Task: estimate the ML-r²SCAN+D3 result for amorphous Te38Se30Ge19Si13 (remark: a learned potential made the glass).
Answer: formation energy per atom (ΔE_f) -0.11 eV atom⁻¹

Q: What does ML-r²SCAN+D3 give for amorphous Se51As27Ga22 (remark: a learned potential made the glass)?
A: The formation energy per atom (ΔE_f) is -0.30 eV atom⁻¹.

Task: estimate the ML-r2SCAN meta-GGA result for amorphous Si38Ta28Mg24Al10 oxynitride with 23% N (remark: a learned potential made the glass).
Answer: formation energy per atom (ΔE_f) -2.47 eV atom⁻¹

Task: estimate the ML-r²SCAN+D3 result for amorphous Te81Ge7Si7As5 (remark: a learned potential made the glass).
Answer: formation energy per atom (ΔE_f) 0.08 eV atom⁻¹

Q: What does ML-r²SCAN+D3 give for amorphous Ga42Se26Si21Sb11 (remark: a learned potential made the glass)?
A: The formation energy per atom (ΔE_f) is -0.26 eV atom⁻¹.

Q: What does ML-r2SCAN meta-GGA give for amorphous SiO2-SrO-Al2O3 (43.5 mol% SrO and 8.7 mol% Al2O3, balance SiO2) (remark: a learned potential made the glass)?
A: The formation energy per atom (ΔE_f) is -3.16 eV atom⁻¹.

Q: What does ML-r2SCAN meta-GGA give for amorphous Ta2O5-Al2O3 (49 mol% Al2O3, balance Ta2O5) (remark: a learned potential made the glass)?
A: The formation energy per atom (ΔE_f) is -3.02 eV atom⁻¹.

Task: estimate the ML-r²SCAN+D3 result for amorphous P57Te39Se4 (remark: a learned potential made the glass).
Answer: formation energy per atom (ΔE_f) 0.10 eV atom⁻¹

Task: estimate the ML-r²SCAN+D3 result for amorphous Se67S16Ge13Sb4 (remark: a learned potential made the glass).
Answer: formation energy per atom (ΔE_f) -0.04 eV atom⁻¹

Q: What does ML-r²SCAN+D3 give for amorphous Te45As34Si17Se4 (remark: a learned potential made the glass)?
A: The formation energy per atom (ΔE_f) is 0.05 eV atom⁻¹.

Q: What does ML-r²SCAN+D3 give for amorphous Sb52Te48 (remark: a learned potential made the glass)?
A: The formation energy per atom (ΔE_f) is 0.02 eV atom⁻¹.

Q: What does ML-r²SCAN+D3 give for amorphous S27Ge9Se64 (remark: a learned potential made the glass)?
A: The formation energy per atom (ΔE_f) is 0.00 eV atom⁻¹.

Task: estimate the ML-r²SCAN+D3 result for amorphous Ga23Sb13Se25S39 (remark: a learned potential made the glass).
Answer: formation energy per atom (ΔE_f) -0.44 eV atom⁻¹

Q: What does ML-r2SCAN meta-GGA give for amorphous Ga2O3-TiO2-Sc2O3 (30.5 mol% TiO2 and 4.2 mol% Sc2O3, balance Ga2O3) (remark: a learned potential made the glass)?
A: The formation energy per atom (ΔE_f) is -2.47 eV atom⁻¹.

Q: What does ML-r²SCAN+D3 give for amorphous As45S45Ge10 (remark: a learned potential made the glass)?
A: The formation energy per atom (ΔE_f) is -0.07 eV atom⁻¹.

Task: estimate the ML-r²SCAN+D3 result for amorphous Se43Te38Ge19 (remark: a learned potential made the glass).
Answer: formation energy per atom (ΔE_f) -0.04 eV atom⁻¹

Q: What does ML-r²SCAN+D3 give for amorphous As54Se30Si12Ge4 (remark: a learned potential made the glass)?
A: The formation energy per atom (ΔE_f) is -0.05 eV atom⁻¹.

Q: What does ML-r2SCAN meta-GGA give for amorphous Al42Si33Sr17La8 oxynitride with 20% N (remark: a learned potential made the glass)?
A: The formation energy per atom (ΔE_f) is -2.75 eV atom⁻¹.

Task: estimate the ML-r2SCAN meta-GGA result for amorphous Ga2O3/Al2O3-doped MgO (10.9 mol% Ga2O3 and 10.3 mol% Al2O3) (remark: a learned potential made the glass).
Answer: formation energy per atom (ΔE_f) -2.72 eV atom⁻¹

Task: estimate the ML-r2SCAN meta-GGA result for amorphous La0.76Si0.24O0.95N0.45 (remark: a learned potential made the glass).
Answer: formation energy per atom (ΔE_f) -2.71 eV atom⁻¹

Task: estimate the ML-r2SCAN meta-GGA result for amorphous La58Si37Ti5 oxide (remark: a learned potential made the glass).
Answer: formation energy per atom (ΔE_f) -3.46 eV atom⁻¹

Q: What does ML-r2SCAN meta-GGA give for amorphous SrO/Sc2O3/Al2O3-doped SiO2 (4.3 mol% SrO, 3.2 mol% Sc2O3 and 3.2 mol% Al2O3) (remark: a learned potential made the glass)?
A: The formation energy per atom (ΔE_f) is -2.99 eV atom⁻¹.

Q: What does ML-r2SCAN meta-GGA give for amorphous Y52Al41Si7 oxide (remark: a learned potential made the glass)?
A: The formation energy per atom (ΔE_f) is -3.45 eV atom⁻¹.

Task: estimate the ML-r2SCAN meta-GGA result for amorphous Si65Ti24Al11 oxide (remark: a learned potential made the glass).
Answer: formation energy per atom (ΔE_f) -2.97 eV atom⁻¹

Task: estimate the ML-r2SCAN meta-GGA result for amorphous Si0.7Mg0.3O1.11N0.39 (remark: a learned potential made the glass).
Answer: formation energy per atom (ΔE_f) -2.37 eV atom⁻¹

Q: What does ML-r²SCAN+D3 give for amorphous As12Ge19Si4Te65 (remark: a learned potential made the glass)?
A: The formation energy per atom (ΔE_f) is 0.07 eV atom⁻¹.

Task: estimate the ML-r2SCAN meta-GGA result for amorphous MgO/TiO2-doped SiO2 (6 mol% MgO and 3 mol% TiO2) (remark: a learned potential made the glass).
Answer: formation energy per atom (ΔE_f) -2.92 eV atom⁻¹

Q: What does ML-r²SCAN+D3 give for amorphous Te85Se15 (remark: a learned potential made the glass)?
A: The formation energy per atom (ΔE_f) is 0.11 eV atom⁻¹.

Task: estimate the ML-r2SCAN meta-GGA result for amorphous La2O3-Al2O3-SiO2 (19.8 mol% SiO2 and 18 mol% Al2O3, balance La2O3) (remark: a learned potential made the glass).
Answer: formation energy per atom (ΔE_f) -3.46 eV atom⁻¹

Task: estimate the ML-r2SCAN meta-GGA result for amorphous Ga94Sr6 oxide (remark: a learned potential made the glass).
Answer: formation energy per atom (ΔE_f) -2.28 eV atom⁻¹

Q: What does ML-r2SCAN meta-GGA give for amorphous MgO-SiO2 (31 mol% SiO2, balance MgO) (remark: a learned potential made the glass)?
A: The formation energy per atom (ΔE_f) is -2.90 eV atom⁻¹.

Q: What does ML-r²SCAN+D3 give for amorphous Te66Si18Ge16 (remark: a learned potential made the glass)?
A: The formation energy per atom (ΔE_f) is 0.05 eV atom⁻¹.